Au(001) deposited on CaWO4(112); ML-r²SCAN+rVV10 (remark: this method failed a lab check); interface separation energy 0.52 J/m²
Mg3As2 in P-3m1, (01-12) surface, from the bulk band edges; ML-r²SCAN+rVV10; VBM depth below vacuum 4.46 eV
LaSc0.75In0.25O3/LaIn0.25Y0.75O3 heterojunction, strained to LaIn0.25Y0.75O3 (001); an ML model of a dielectric-dependent hybrid + spin-orbit coupling (remark: this method failed a lab check); conduction-band edge of LaIn0.25Y0.75O3 above that of LaSc0.75In0.25O3 0.05 eV
KCoHfS3 in P21/m, #11, hydrogen interstitial (H_{i}), Δμ at the growth limit of lowest defect ΔHf; ML-r²SCAN+rVV10 with HSE06 band edges (remark: further charges may be stable); midgap formation energy 1.35 eV